Estimates for ideal, clean interfaces

According to surrogate r²SCAN+rVV10, Bi4Te3(10-14) [R-3m]/MgCO3(10-14) [R-3c] has a work per unit area to separate the interface into two free surfaces of 0.3 J m-2.
At the surrogate r²SCAN+rVV10 level, Ta2GaC(0001) [P63/mmc]/Na(100) [Im-3m] shows a work per unit area to separate the interface into two free surfaces of 1.53 J m-2.